Surrogate-model predictions

crystal	functional	remark	result
Ir (111)/Mo<sub>5</sub>Si<sub>3</sub> (101)	estimated r²SCAN+rVV10	this method has passed no lab check, and failed one on pairs that react	work of interfacial separation per unit area 5 J/m²
Pd<sub>2</sub>B (101) [Pnnm]/GaSe (0001) [P-6m2] stack	estimated r²SCAN+rVV10	this method failed a lab check: work of separation	interface separation energy 0.6 J/m²
P4/mmm NbIr(100) on Pm-3m BaMoO3(100)	estimated r²SCAN+rVV10	-	interface separation energy 3.9 J/m²
Pa (110) [I4/mmm]/Ga (001) [Cmce] stack	estimated r²SCAN+rVV10	-	interface separation energy 2.79 J/m²
ZnF<sub>2</sub> (110) [P4<sub>2</sub>/mnm]/OsAl<sub>2</sub> (001) [I4/mmm] stack	estimated r²SCAN+rVV10	-	interface separation energy 1.52 J/m²
V<sub>3</sub>B<sub>4</sub> (110) [Immm]/BaNb<sub>4</sub>O<sub>6</sub> (001) [P4/mmm] stack	estimated r²SCAN+rVV10	-	interface separation energy 2.77 J/m²
TiAl (001) [P4/mmm]/AgGaSe<sub>2</sub> (103) [I-42d] stack	estimated r²SCAN+rVV10	this method failed a lab check: work of separation	interface separation energy 3.24 J/m²
Ti<sub>2</sub>AlN (0001) [P6<sub>3</sub>/mmc]/ZrO<sub>2</sub> (110) [P2<sub>1</sub>/c] stack	estimated r²SCAN+rVV10	this method failed a lab check: work of separation	interface separation energy 2.36 J/m²
AuSn (10-11) [P6<sub>3</sub>/mmc]/AgScO<sub>2</sub> (01-12) [R-3m] stack	estimated r²SCAN+rVV10	this method failed a lab check: work of separation	interface separation energy 0.9 J/m²
CaAg (010) [Cmcm]/Hf (0001) [P6<sub>3</sub>/mmc] stack	estimated r²SCAN+rVV10	-	interface separation energy 1.92 J/m²
Fm-3m HfN(100) on Pm-3n V3Sb(110)	estimated r²SCAN+rVV10	-	interface separation energy 4.18 J/m²
LuIr<sub>2</sub> (100) [Fd-3m]/TiCoSb (100) [F-43m] stack	estimated r²SCAN+rVV10	this method failed a lab check: work of separation	interface separation energy 3.34 J/m²